Read every value below as a machine-learned estimate of what the stated method would give, not as a calculation or measurement. Some random noise has been added.

Within estimated DFT-HSE06, the binding energy of the complex (neutral defects, positive means attraction) for the Hf-Pt pair (Hf_i–Pt_Ge) in zinc-blende Si0.5Ge0.5 (F-43m, ordered alloy) comes to 2.1 eV.
The estimated DFT-HSE06 number for the stepwise interstitial binding energy of the defect in diamond cubic elemental silicon made by adding an extra O atom between lattice sites to a single Te3V defect (remark: all defects neutral) is 0.40 eV.
This section concerns Co(0001) deposited over 7.8 F atoms per square nanometre on Li₃PO₄(110) (remark: this method failed a lab check: a work of adhesion's change between two substrates), whose interfacial work of separation (both surfaces relaxed, impurity retained by the one that binds it more strongly) in estimated r²SCAN+rVV10 is 0.6 J/m2.
The binding energy (positive if they attract) (between neutral defects) that estimated DFT-HSE06 assigns to the S_Ge–Hf_Ge center in zincblende SiGe (long-range-ordered alloy) is 0.6 eV.
We consider the interface between RuAl(110) and bixbyite-structured In₂O₃(110) containing 6.9 atoms of N per square nanometre (remark: this method failed a lab check: a work of adhesion's change between two substrates), for which the estimated r²SCAN+rVV10 relaxed interfacial work of separation is 1.9 J/m2.
With exchange and correlation described by estimated DFT-HSE06, the binding energy (positive if they attract) (between neutral defects) for a Sb_Ge-Co_i pair in α-germanium is 0.5 eV.
The table lists the estimated DFT-HSE06 binding energy (positive if they attract) (between neutral defects) for Sn on Si's site next to interstitial Nb in zinc-blende SiGe (F-43m, an ordered alloy) as 0.1 eV.
What does estimated DFT-HSE06 give for the attachment energy (one extra neutral interstitial joining a neutral cluster, positive if bound) of Ag at an interstitial site attached to a vacancy decorated with four In on adjacent substitutional sites in diamond cubic Si? 2.1 eV.
Density functional theory with estimated DFT-HSE06 puts the interstitial binding energy (relative to the existing neutral cluster and a distant neutral interstitial, positive if bound) for a complex of one vacancy and one S on adjoining lattice sites in Si after capturing one O atom in an interstitial position at about 2.2 eV.
In the estimated DFT-HSE06 description of a defect pair of the vanadium interstitial and substitutional zirconium in Ge, the binding energy (positive if they attract) (between neutral defects) is 1.79 eV.
